Estimates from a network trained on simulations for real and hypothetical materials (not calculations)

Crystal, Symmetry, System, Functional, Median heat-carrier MFP [nm]
Dy2Sc6Ga3FeN12, I-4, at 300 K, ML-r2SCAN+rVV10, 76
lithium calcium oxide Li10Ca4O9, P42/nmc, at 300 K, ML-r2SCAN, 23.1
manganese potassium chromium sulfide MnK2Cr2S6, C2/m, at 300 K, ML-r2SCAN, 20.1
CuAuSe, Pmna, at 300 K, ML-r2SCAN+rVV10, 12.0
Ca2LaSbO6, P21/c, at 300 K, ML-r2SCAN, 12.3
Hg(NH2)Br, Pmma, at 300 K, ML-r2SCAN+rVV10, 7.4
CuIn5Te4S4, P-42m, at 300 K, ML-r2SCAN+rVV10, 52
barium molybdenum sulfide BaMoS4, Fmm2, at 300 K, ML-r2SCAN, 14.0
YGaO3, Pnma, at 300 K, ML-r2SCAN, 44
NiMo2O2F6, P1, at 300 K, ML-r2SCAN+U, 22.3
Sb2O2S, R-3m, at 300 K, ML-r2SCAN+rVV10, 9.5
cadmium zinc sulfide Cd3ZnS4, P-43m, at 300 K, ML-r2SCAN+rVV10, 143
Cs2Zn3Te2S2, Ima2, at 300 K, ML-r2SCAN, 16.6
rubidium yttrium fluoride RbY3F10, Fm-3m, at 300 K, ML-r2SCAN, 24.7
BaY4Si3O13, P63, at 300 K, ML-r2SCAN, 7.9
magnesium selenide MgSe2, Pa-3, at 300 K, ML-r2SCAN, 37
SnSeO, C2/m, at 300 K, ML-r2SCAN+rVV10, 53
calcium manganese zirconium oxide CaMnZr2O6, R3, at 300 K, ML-r2SCAN+U, 45
Sc2CO, I-43m, at 300 K, ML-r2SCAN, 31.3
Fr5InTe4, C2, at 300 K, ML-r2SCAN+rVV10, 10.1
tungsten radium oxide WRa2O5, Cmcm, at 300 K, ML-r2SCAN+U, 8.8
NaAlO2, P41212, at 300 K, ML-r2SCAN, 26.4
potassium cuprate(III), Cmcm, at 300 K, ML-r2SCAN, 9.9
Nb3VO4F12, P2/m, at 300 K, ML-r2SCAN+U, 5.3
hexagonal Cs2NaGaF6, -, at 300 K, ML-r2SCAN, 21.0
lanthanum palladium cobalt oxide La3PdCo5O14, P-1, at 300 K, ML-r2SCAN, 71
potassium ytterbium diselenide, P63/mmc, at 300 K, ML-r2SCAN+rVV10, 23.1
ScSeCl, P63mc, at 300 K, ML-r2SCAN+rVV10, 32.7
barium bismuth indium oxide BaBi2In2O7, P42/mnm, at 300 K, ML-r2SCAN, 23.0
Cs3K11Rb6Bi6Au12, Cm, at 300 K, ML-r2SCAN, 11.6
TlAg2GaF6, R-3, at 300 K, ML-r2SCAN, 1.41